A fitted model's guesses (not first-principles results)

Calculations on the VTe2/monolayer GaSe contact with ML-r2SCAN+rVV10 with HSE06 band edges (remark: this method failed a lab check) yield an electron barrier of 1.42 eV.
Calculations on the Pd(111)/monolayer α-In2Se3 (octahedral In down) contact with ML-r2SCAN+rVV10 with HSE06 band edges (remark: this method failed a lab check) yield an electron barrier of -0.20 eV.